Estimates for ideal, clean interfaces

compound  functional  remark  work of separation [J/m²]
film of CoGa3 (111) on antimony (0001)  ML-estimated r2SCAN+rVV10  -  0.91
Fd-3m Lu2Ti2O7(100) on I41/a HfGeO4(001)  ML-estimated r2SCAN+rVV10  -  1.55
film of Hf3Si2 (110) on tungsten disilicide (001)  ML-estimated r2SCAN+rVV10  -  4.29
film of tantalum disilicide (10-10) on Sr3Ti2O7 (001)  ML-estimated r2SCAN+rVV10  this method failed a lab check: work of separation  1.88
film of titanium aluminide (110) on molybdenum mononitride (10-10)  ML-estimated r2SCAN+rVV10  -  4.09
film of dicalcium stannide (100) on hexagonal gallium nitride (10-10)  ML-estimated r2SCAN+rVV10  -  1.69
film of Y4C5 (110) on dititanium nitride (111)  ML-estimated r2SCAN+rVV10  -  2.93
film of Zr3Si (100) on gallium arsenide (100)  ML-estimated r2SCAN+rVV10  this method failed a lab check: work of separation  3.21